Machine-learning estimates, not calculations

Al2O3, Cr on interstitial sites, q = +2, θ-phase by estimated HSE06 => rate-limiting migration barrier 0.93 eV
SiC in P63mc, La_C + V_C complex with charge +3, 4H by estimated r2SCAN => migration barrier 5.53 eV
LaAlO3, interstitial B atoms in charge state +1, rhombohedral by ML-predicted r2SCAN => migration barrier 1.56 eV
Sc2O3 in Ia-3, interstitially diffusing S with charge 0, bixbyite by surrogate HSE06 => activation energy for migration 1.43 eV
Ga2O3 in C2/m, Lu migration by the vacancy mechanism, β-phase, on Ga's site, paired with a vacancy of Ga, charge -3 by ML-predicted r2SCAN => migration barrier 2.12 eV
AlAs, S_As bound to a nearest-neighbour As vacancy [0], zinc-blende by ML-r2SCAN => migration barrier 2.57 eV
SnO2 in P42/mnm, +4 state of W atom at an interstitial site, rutile by surrogate r2SCAN => rate-limiting migration barrier 1.52 eV
HfSiO4 in I41/amd, Ta interstitial with charge +4, zircon-type by estimated r2SCAN => activation energy for migration 0.94 eV
SnO, interstitial N atom in charge state +1, tetragonal by ML-r2SCAN => diffusion barrier 1.27 eV
TiO2 in P42/mnm, Mn on the Ti site paired with a Ti vacancy with charge -1, rutile by surrogate r2SCAN => diffusion barrier 2.03 eV
GaP in F-43m, Zr_int^+1, zinc-blende by estimated HSE06 => kinetic barrier to long-range diffusion 2.08 eV
HfO2 in P21/c, B(i) in charge state +1, monoclinic by ML-r2SCAN => energy barrier for diffusion (excluding formation) 1.32 eV